A fitted model's guesses

| compound | symmetry | functional | energy of formation [eV/atom] |
|---|---|---|---|
| Co$_{20}$Ta$_3$B$_6$ | P6$_3$/mmc, No. 194 | ML-r²SCAN | -0.20 |
| Ta$_4$Sr$_5$O$_{15}$ | P-3m1, No. 164 | ML-r2SCANh | -3.34 |
| Mn4Al3Ru2Pt3C6 | P63/mmc | ML-r2SCAN+rVV10 | -0.24 |
| PbSb$_3$ | P2/m, No. 10 | ML-r²SCAN | 0.01 |